Calculated results with some random noise added

With approximate HSE06 hybrid DFT, we obtain for Ca_Al-C_O in sapphire (Al₂O₃) an association energy for C_O•• + Ca_Al′ -> (C_O-Ca_Al)• (energy released on pairing) of 2.31 eV.

Calculations on Hf on Y's site next to a vacancy of O in cubic Y2O3 (Ia-3) with approximate HSE06 hybrid DFT yield an association energy for Fermi level at the conduction band minimum (energy released on pairing) of 0.02 eV.

With approximate HSE06 hybrid DFT, we obtain for Vac_O-Zr_Si in alpha-quartz SiO₂ (P3₂21) (remark: Zr_Si–v_O(+2) may not be converged) an association energy for Zr_Si× + Vac_O•• -> (Zr_Si-Vac_O)•• (energy released on pairing) of 1.67 eV.

With approximate HSE06 hybrid DFT, we obtain for O_N-Ge_Ga in gallium nitride GaN an association energy for Fermi level in the middle of the gap (energy released on pairing) of -0.81 eV.